# Values estimated by a neural network for possibly hypothetical materials (not first-principles results)

Q: What does ML-r2SCAN+rVV10 with HSE06 band edges give for a fcc Al(110) contact on sillenite Bi12GeO20(110) (remark: this method failed a lab check)?
A: The E_c − E_F at the interface is 0.72 eV.

Task: estimate the ML-r2SCAN+rVV10 with HSE06 band edges result for a hcp Os(0001) contact on trigonal SiO2(10-10) (remark: this method failed a lab check).
Answer: E_c − E_F at the interface 3.86 eV

Q: What does ML-r2SCAN+rVV10 with HSE06 band edges give for an orthorhombic Ru2Si(001) contact on hexagonal InN(10-10) (remark: this method failed a lab check)?
A: The E_c − E_F at the interface is -0.76 eV.

Task: estimate the ML-r2SCAN+rVV10 with HSE06 band edges result for a tetragonal Cr5B3(001) contact on monoclinic SrBi2O4(100) (remark: this method failed a lab check).
Answer: E_c − E_F at the interface 0.42 eV

Q: What does ML-r2SCAN+rVV10 with HSE06 band edges give for a tetragonal CoSn2(101) contact on cubic SrO(100) (remark: this method failed a lab check)?
A: The E_c − E_F at the interface is 2.15 eV.

Q: What does ML-r2SCAN+rVV10 with HSE06 band edges give for Fm-3m NbN(100) on C2221 Y3TaO7(010), fit 3 (remark: this method failed a lab check)?
A: The E_c − E_F at the interface is 1.26 eV.

Task: estimate the ML-r2SCAN+rVV10 with HSE06 band edges result for a cubic TmMg(110) contact on monoclinic LuNbO4(22-1) (remark: this method failed a lab check; 4f levels left out).
Answer: E_c − E_F at the interface 0.67 eV

Q: What does ML-r2SCAN+rVV10 with HSE06 band edges give for a B2 TbMg(110) contact on tetragonal ThOTe(001) (remark: this method failed a lab check; 4f levels left out)?
A: The E_c − E_F at the interface is -0.35 eV.